The numbers that follow are not calculations or measurements: all are machine-learned estimates of what the specified method would give. Some random noise has been added.

Checked the ML-HSE06 hybrid DFT overall cluster binding energy (all species neutral, positive when more stable than the fully separated parts) for a cluster of one As and one Ga substituted next to a vacancy in Ge and got about 2.25 eV.
Density functional theory with ML-r²SCAN+rVV10 puts the relaxed interfacial work of separation for Pb(001) on Mo2C(101) with 3.9 atoms of Mn per square nanometre trapped beneath the film (remark: this method has passed no lab check, and failed one on pairs that react) at 2.1 J m-2.
Note that the ML-r2SCAN meta-GGA segregation energy (best interface site versus semiconductor bulk, negative values favour pile-up) for an interface between Dy2O3 and SiGe(001) containing an interstitial B atom (remark: an idealized interface; a learned potential made the glass) is -2.5 eV.
Note on substitutional Be at the boundary between SiGe(001) and a film of RhSi (remark: an idealized interface): solute segregation energy (energy with the dopant at its preferred interface site less that with it in the semiconductor) with ML-r2SCAN meta-GGA is about -1.84 eV.
For the interfacial dopant segregation energy of the YCu5 (relaxed from COD 2106139)/Si(001) interface with a single Zr interstitial (remark: an idealized interface), ML-r2SCAN meta-GGA yields -2.7 eV.
The ML-r2SCAN meta-GGA data give the dopant segregation energy for As occupying one Si site located at the Si(001)/MgIn (relaxed from COD 1538230) boundary (remark: an idealized interface) as -0.8 eV.
For WO2(111) coated with Ag(001), with 8.2 B atoms per square nanometre at the boundary (remark: this method has passed no lab check, and failed one on pairs that react), the film-substrate work of separation (including relaxation, with the impurity remaining on the surface where it is more stable) expected from ML-r²SCAN+rVV10 is 1.3 J m-2.
Q: What is the ML-HSE06 hybrid DFT cluster binding energy (isolated neutral vacancy and dopants minus the neutral cluster) for a vacancy decorated with one C and two Ga on adjacent substitutional sites in Si? A: about 2.96 eV.
The ML-HSE06 hybrid DFT result for the pairing energy for neutral defects (positive if bound) of a complex of a Li interstitial defect and a Bi atom occupying a Si lattice site in zinc-blende Si₀.₅Ge₀.₅ (F4̄3m, ordered alloy phase) is about 0.3 eV.
This section concerns Ir(001) on YVO4(100) with 7.9 atoms of Ti per square nanometre between them (remark: not checked against measurements), whose work of separation (relaxed, with the impurity staying on whichever surface gives the lower energy) in ML-r2SCAN meta-GGA is 1.0 J m-2.
The ML-HSE06 hybrid DFT number for the association energy for neutral defects (positive = bound) of the (Au_Ge–Fe_Ge) defect complex in zincblende Si0.5Ge0.5 (an ordered alloy) is about 0.3 eV.
In the ML-r2SCAN meta-GGA description of the Co(0001)/MgWO4(010) stack with a sheet density of 2.9e14 S atoms per cm² between the layers (remark: not checked against measurements), the work of separation after relaxation is 0.04 J m-2.
For Sc at an interstitial site at the interface between Zr0.9Al0.1O1.95 and Si(001) (remark: an idealized interface; a learned potential made the glass), ML-r2SCAN meta-GGA gives the segregation energy (minimum dopant energy over interface sites minus its energy within the semiconductor) as about -3.12 eV.
For the binding energy (positive if they attract) (between neutral defects) of the complex formed by a gold-on-germanium substitution and a lithium interstitial defect (Au$_{Ge}$–Li$_{i}$) in zinc-blende SiGe (long-range-ordered alloy), ML-HSE06 hybrid DFT yields 1.5 eV.
In the case of the P_Al–Vac_As pair in zinc-blende aluminium arsenide (F4̄3m, No. 216), the pairing energy (neutral defects, energy released on pairing) from ML-HSE06 hybrid DFT is about 2.82 eV.
Question: For the Al interstitial next to the Zn interstitial in Cu2O (Pn-3m), what is the E_bind (positive if bound) for neutral defects in ML-HSE06 hybrid DFT? Answer: 2.0 eV.
In the ML-HSE06 hybrid DFT description of a pair made of substitutional Zr on the Ga site and N in an interstitial position in monoclinic Ga2O3, the binding energy E_b (neutral defects, energy cost of separating the pair) is 2.68 eV.
Evaluating the work of separation after relaxation for tetragonal zirconia-type ZrO2(001) coated with Ta(110), with 9.0 atoms of S per square nanometre at the boundary (remark: this method failed a lab check: a work of adhesion's change between two substrates) with ML-r²SCAN+rVV10 gives about 0.5 J m-2.
